Values estimated by a neural network for materials that may not exist (not calculations):

- PdTiS$_3$(01$\bar{1}$2) [R$\bar{3}$] deposited on Sr$_3$P$_4$(010) [Fdd2]: ML-r2SCAN+rVV10 with HSE06 band edges valence offset (film less substrate) -0.37 eV